# Properties predicted by machine learning for possibly hypothetical materials

Q: What does ML-HSE06 + SOC give for the In0.3125Ga0.6875As0.375Sb0.625/InAs heterojunction grown on InP(001) (remark: this method failed a lab check)?
A: The electron barrier from the first layer into the second is -0.58 eV.

Q: What does ML-HSE06 + SOC give for the ZnCdSe (Zn content 18.75%)/In0.125Al0.625Ga0.25As0.5Sb0.5 heterojunction grown on InP(001) (remark: this method failed a lab check)?
A: The electron barrier from the first layer into the second is 1.07 eV.

Task: estimate the ML-HSE06 + SOC result for ZnO/In0.25Al0.75N on AlN(10−10) (remark: this method failed a lab check).
Answer: electron barrier from the first layer into the second 0.41 eV

Q: What does ML-HSE06 + SOC give for the GaAsP (P content 12.5%)/AlAsP (P content 18.75%) heterojunction grown on GaAs(001) (remark: this method failed a lab check)?
A: The electron barrier from the first layer into the second is -0.07 eV.

Task: estimate the ML-HSE06 + SOC result for In0.1875Al0.125Ga0.6875As0.5P0.5/In0.0625Ga0.9375As on GaAs(001) (remark: this method failed a lab check).
Answer: electron barrier from the first layer into the second -0.30 eV

Task: estimate the ML-HSE06 + SOC result for the InGaAs (In content 81.25%)/CdSSe (Se content 43.75%) heterojunction grown on GaSb(001) (remark: this method failed a lab check).
Answer: electron barrier from the first layer into the second 0.36 eV

Q: What does ML-HSE06 + SOC give for the AlAsSb (Sb content 75%)/MgSe heterojunction grown on InP(001) (remark: this method failed a lab check)?
A: The electron barrier from the first layer into the second is -0.12 eV.

Task: estimate the ML-HSE06 + SOC result for Ge/In0.3125Al0.6875As0.375P0.625 on In0.25Ga0.75As(001) (remark: this method failed a lab check).
Answer: electron barrier from the first layer into the second 0.21 eV

Q: What does ML-HSE06 + SOC give for the HgZnS (Hg content 31.25%)/AlAsP (P content 56.25%) heterojunction grown on GaAs0.875P0.125(001) (remark: this method failed a lab check)?
A: The electron barrier from the first layer into the second is 0.44 eV.

Task: estimate the ML-HSE06 + SOC result for the In0.5625Al0.4375As0.0625P0.9375/In0.3125Al0.0625Ga0.625As heterojunction grown on Ge(110) (remark: this method failed a lab check).
Answer: electron barrier from the first layer into the second -0.32 eV

Q: What does ML-HSE06 + SOC give for the InGaSb (In content 18.75%)/InGaAs (In content 75%) heterojunction grown on GaSb(001) (remark: this method failed a lab check)?
A: The electron barrier from the first layer into the second is -0.78 eV.

Q: What does ML-HSE06 + SOC give for the ZnCdSe (Zn content 31.25%)/InP heterojunction grown on In0.375Ga0.625As(001) (remark: this method failed a lab check)?
A: The electron barrier from the first layer into the second is 0.20 eV.

Task: estimate the ML-HSE06 + SOC result for the Hg0.375Zn0.625S0.625Se0.375/AlGaAs (Al content 62.5%) heterojunction grown on GaP(001) (remark: this method failed a lab check).
Answer: electron barrier from the first layer into the second 0.63 eV

Q: What does ML-HSE06 + SOC give for In0.0625Ga0.9375As/In0.375Al0.125Ga0.5As0.5625P0.4375 on GaAs(110) (remark: this method failed a lab check)?
A: The electron barrier from the first layer into the second is 0.15 eV.

Q: What does ML-HSE06 + SOC give for the AlAs/Al0.5Ga0.5As0.75P0.25 heterojunction grown on GaAs(001) (remark: this method failed a lab check)?
A: The electron barrier from the first layer into the second is 0.15 eV.

Q: What does ML-HSE06 + SOC give for GaN/Cd0.0625Zn0.9375O on GaN(10−10) (remark: this method failed a lab check)?
A: The electron barrier from the first layer into the second is -0.50 eV.

Q: What does ML-HSE06 + SOC give for the In0.6875Al0.25Ga0.0625P/GaAsSb (Sb content 43.75%) heterojunction grown on InP0.5625Sb0.4375(110) (remark: this method failed a lab check)?
A: The electron barrier from the first layer into the second is -0.21 eV.

Task: estimate the ML-HSE06 + SOC result for the ZnCdSe (Zn content 68.75%)/Zn0.125Mg0.875S0.3125Se0.6875 heterojunction grown on InP(001) (remark: this method failed a lab check).
Answer: electron barrier from the first layer into the second 0.73 eV

Q: What does ML-HSE06 + SOC give for Al0.0625Ga0.9375As0.0625Sb0.9375/Al0.125Ga0.875Sb on GaSb(001) (remark: this method failed a lab check)?
A: The electron barrier from the first layer into the second is 0.13 eV.

Q: What does ML-HSE06 + SOC give for the SiGe (Ge content 18.75%)/SiGe (Ge content 59.375%) heterojunction grown on Si0.9375Sn0.0625(110) (remark: this method failed a lab check)?
A: The electron barrier from the first layer into the second is 0.16 eV.

Task: estimate the ML-HSE06 + SOC result for Al0.5625Ga0.4375As/In0.375Ga0.625As0.3125P0.6875 on AlP(001) (remark: this method failed a lab check).
Answer: electron barrier from the first layer into the second 0.06 eV

Q: What does ML-HSE06 + SOC give for In0.3125Ga0.6875As/In0.5Al0.1875Ga0.3125As on GaAs(001) (remark: this method failed a lab check)?
A: The electron barrier from the first layer into the second is 0.09 eV.

Q: What does ML-HSE06 + SOC give for the Zn0.4375Mg0.5625S0.5625Te0.4375/AlP heterojunction grown on GaAs(001) (remark: this method failed a lab check)?
A: The electron barrier from the first layer into the second is -0.67 eV.

Q: What does ML-HSE06 + SOC give for the MgTe/InGaP (In content 81.25%) heterojunction grown on GaAs(001) (remark: this method failed a lab check)?
A: The electron barrier from the first layer into the second is -0.51 eV.

Q: What does ML-HSE06 + SOC give for the GaAs/GaAsP (P content 18.75%) heterojunction grown on Al0.625Ga0.375P(110) (remark: this method failed a lab check)?
A: The electron barrier from the first layer into the second is 0.07 eV.

Q: What does ML-HSE06 + SOC give for the GaAs/GaAsP (P content 50%) heterojunction grown on Ge(110) (remark: this method failed a lab check)?
A: The electron barrier from the first layer into the second is 0.18 eV.

Q: What does ML-HSE06 + SOC give for the InGaAs (In content 93.75%)/In0.8125Ga0.1875As0.625P0.375 heterojunction grown on InP(001) (remark: this method failed a lab check)?
A: The electron barrier from the first layer into the second is 0.21 eV.

Task: estimate the ML-HSE06 + SOC result for In0.25Al0.125Ga0.625N/In0.25Al0.75N on AlN(0001) (remark: this method failed a lab check).
Answer: electron barrier from the first layer into the second 0.55 eV

Task: estimate the ML-HSE06 + SOC result for the InGaP (In content 50%)/AlSb heterojunction grown on GaAs(001) (remark: this method failed a lab check).
Answer: electron barrier from the first layer into the second -0.16 eV

Task: estimate the ML-HSE06 + SOC result for In0.0625Al0.5Ga0.4375As/Al0.125Ga0.875As0.6875Sb0.3125 on GaAs(001) (remark: this method failed a lab check).
Answer: electron barrier from the first layer into the second -0.16 eV

Q: What does ML-HSE06 + SOC give for Ge0.875Sn0.125/Si0.34375Ge0.65625 on GaAs(001) (remark: this method failed a lab check)?
A: The electron barrier from the first layer into the second is -0.01 eV.

Task: estimate the ML-HSE06 + SOC result for the AlGaP (Al content 50%)/InAlP (In content 25%) heterojunction grown on AlAs(001) (remark: this method failed a lab check).
Answer: electron barrier from the first layer into the second 0.03 eV